Surrogate-model predictions

| compound | functional | remark | ideal work of separation [J m-2] |
|---|---|---|---|
| K(110)/Bi4Si3O12(110) | ML-predicted r2SCAN+rVV10 | this method failed a lab check: work of separation | 1.32 |
| Ru(0001)/TiNiSn(110) | ML-predicted r2SCAN+rVV10 | this method failed a lab check: work of separation | 4.3 |